# Approximate values from a learned model for known or invented materials

When the Ti-Zn compound Ti₂Zn₃ in I4/mmm, #139 is calculated with ML-r2SCAN meta-GGA, the resistivity ρ at 300 K is 27.5 micro-ohm cm. When Rh₂Cu₃Co₅Zn₄Ca₂ in P2/m, #10 is calculated with ML-r2SCAN meta-GGA, the resistivity ρ at 300 K is 20.8 micro-ohm cm. We ran ML-r2SCAN meta-GGA on Ta22Be7Cu28Ru3C8 in P4/mbm and found that its resistivity ρ at 300 K is 68 micro-ohm cm. When Ce₆TaN₈ (cerium tantalum nitride) in P4/ncc, #130 is calculated with ML-r2SCAN meta-GGA, the resistivity ρ at 300 K is 107 micro-ohm cm. We ran ML-DFT (PBEsol) on Zr4W2C3P3 in C2/c and found that its resistivity ρ at 300 K is 41.9 micro-ohm cm. We ran ML-r2SCAN meta-GGA on the Zr-Ti-Ni compound ZrTi₂Ni₄ in I4/mmm, #139 and found that its resistivity ρ at 300 K is 31.2 micro-ohm cm. When Y2NiZnC in P4/mmm is calculated with ML-DFT (PBEsol), the resistivity ρ at 300 K is 30.1 micro-ohm cm. We ran ML-r2SCAN meta-GGA on NdNi11Ge2Se5 in Fm-3m and found that its resistivity ρ at 300 K is 80 micro-ohm cm. When CrVNb₉N₅O₆ in P1, #1 is calculated with ML-PBEsol+SOC, the resistivity ρ at 300 K is 102 micro-ohm cm. We ran ML-r2SCAN meta-GGA on the Li-Ti-Mg compound Li₂Ti₅Mg₅ in C2/m, #12 and found that its resistivity ρ at 300 K is 79 micro-ohm cm. When Pt3Si in Pnma is calculated with ML-r2SCAN meta-GGA, the resistivity ρ at 300 K is 36.0 micro-ohm cm. We ran ML-r2SCAN meta-GGA on Th₃As₃Te in R3c, #161 and found that its resistivity ρ at 300 K is 84 micro-ohm cm. We ran ML-r2SCAN meta-GGA on LaPdSb2 in P4/nmm and found that its resistivity ρ at 300 K is 94 micro-ohm cm. When Ti3VAl2N2 in P3m1 is calculated with ML-DFT (PBEsol), the resistivity ρ at 300 K is 33.1 micro-ohm cm. When the Lu-Sn-Au compound Lu₂Sn₆Au₇ in Pa3̄, #205 is calculated with ML-r2SCAN meta-GGA, the resistivity ρ at 300 K is 53 micro-ohm cm. When Ti₂P (titanium phosphide) in P6̄2m, #189 is calculated with ML-r2SCAN meta-GGA, the resistivity ρ at 300 K is 137 micro-ohm cm.